Machine-learning estimates, not calculations

We ran estimated HSE06 on an interstitial vanadium atom neighboring interstitial Ga in GaN (gallium nitride) (remark: shallow levels aren't counted) and found that its (+1/0) level relative to the valence band maximum is 2.88 eV.

When substitutional N on the O site and one Si atom in place of a host O atom side by side in cubic Y2O3 is calculated with ML-HSE06 (remark: shallow levels aren't counted), the ε(+3/+1) above the valence band maximum is 2.99 eV.

We ran ML-HSE06 on the Fe_i-N_i complex in diamond cubic Si [Fd-3m] (remark: shallow levels aren't counted) and found that its transition level above valence band (+1/0) is 0.55 eV.

When Lu on Hf's site next to interstitial Hf in monoclinic HfO2 [P21/c] is calculated with estimated HSE06 (remark: shallow levels aren't counted), the thermodynamic charge transition level (+2/+1) from the valence band is 4.03 eV.

We ran ML-predicted HSE06 on a nearest-neighbor pair of indium on the boron site and substitutional calcium on the boron sublattice in hexagonal BN (remark: shallow levels aren't counted) and found that its transition level above valence band (0/-1) is 2.52 eV.

When Y on W's site next to a vacancy of S in bulk 2H-WS2 is calculated with ML-estimated HSE06 (remark: shallow levels aren't counted), the transition level above valence band (0/-1) is 0.59 eV.

When a single Cd vacancy with one Hf atom in place of a host Cd atom as its nearest neighbour in zinc-blende CdTe is calculated with ML-estimated HSE06 (remark: shallow levels aren't counted), the transition level above valence band (+2/0) is 0.1 eV.

When the Ga-on-Ge substitution and one Sc atom in place of a host Ge atom on neighbouring sites in rutile GeO2 [P42/mnm] is calculated with surrogate HSE06 (remark: shallow levels aren't counted), the location of ε(0/-1) above the valence band edge is 0.67 eV.